These calculated values have been blurred a little, so none is exact.

At the approximate r2SCAN+rVV10 with HSE06 band edges level, the φ_Bn for the orthorhombic Cu2GeTe3(101)/rhombohedral InSe(0001) interface (remark: this method failed a lab check: a barrier's change between two metals on one substrate) is -0.15 eV.
The value we adopt for the approximate r2SCAN+rVV10 with HSE06 band edges hole barrier from PtS2 into WSeS of a WSeS/PtS2 heterobilayer (remark: this method failed a lab check: barrier for holes) is about -1.19 eV.
The approximate r2SCAN (VASP, unrelaxed, k points: 4) number for the impurity segregation energy from the bulk of S_Si at the a-Ti0.33(Si,Ge)0.67/Si0.5Ge0.5 contact (sample 4, plane 4, site 1, neighbours: 1 Ge, 3 Si) is -0.43 eV.
For a system consisting of the Ru (11-23) GB with S_i (site 2) + V_Ru (loose site), the approximate LDA (VASP, on a learned potential's structure) segregation energy per defect is -3.2 eV.
For the hole barrier from ZrS2 into CaAgP of P-3m1 ZrS2(0001) on P-62m CaAgP(10-10), approximate r2SCAN+rVV10 with HSE06 band edges yields -0.93 eV.
Our approximate HSE06 estimate of the segregation energy from bulk Si0.5Ge0.5 for substitutional Mg on Ge or Si sites at the Si0.5Ge0.5/Ge(001) interface (1.55×10¹⁴ per cm²) (remark: the alloy is an ordered stand-in) is -0.35 eV.
Density functional theory with approximate HSE06 puts the metastable E_c − ε(0/-) for the point defect O_N in sinoite (disilicon dinitride oxide) at about 1.84 eV.
If approximate r2SCAN with HSE06 band edges is used for a V2Ga5/GaAs(110) Schottky contact (remark: this method failed its lab check), the resulting φ_Bn is 0.6 eV.
The hole barrier from WS2 into Bi2Se3 that approximate r2SCAN+rVV10 with HSE06 band edges assigns to Bi2Se3 on WS2 (remark: this method failed a lab check: barrier for holes) is 0.65 eV.
Approximate r2SCAN | vacancy-mediated titanium diffusion on the gold sublattice in gold (Fm-3m, fcc) | activation energy of diffusion | about 1.34 eV
The table lists the approximate r2SCAN+rVV10 with HSE06 band edges electron barrier from PtO2 into MoTe2 for MoTe2 on PtO2 as about 1.1 eV.
The approximate r2SCAN result for the dopant–vacancy binding energy (positive for a bound pair) of vacancy-mediated manganese diffusion on the iridium sublattice in iridium (Fm-3m, fcc) is about -0.08 eV.
This section concerns a Nb3In/c-BN(110) Schottky contact (remark: this method failed its lab check), whose φ_Bn in approximate r2SCAN with HSE06 band edges is about 2.8 eV.
